Surrogate-model predictions

According to ML-r²SCAN+rVV10, AuSn4(001) [Ccce] grown on RuO2(100) [P42/mnm] has a work per unit area to separate the interface into two free surfaces of 1.37 J/m^2.

According to ML-r²SCAN+rVV10, P-3m1 Pr2O2Se(0001) on Pnma GdGaO3(110) has a work per unit area to separate the interface into two free surfaces of 1.47 J/m^2.

According to ML-r²SCAN+rVV10, ZrRu(110) [Pm-3m] grown on UO3(110) [Pm-3m] (remark: this method failed a lab check: work of separation) has a work per unit area to separate the interface into two free surfaces of 2.99 J/m^2.

At the ML-r²SCAN+rVV10 level, Ta2Se(001) [P4/nmm] grown on SiO2(100) [P41212] (remark: this method failed a lab check: work of separation) shows a work per unit area to separate the interface into two free surfaces of 0.9 J/m^2.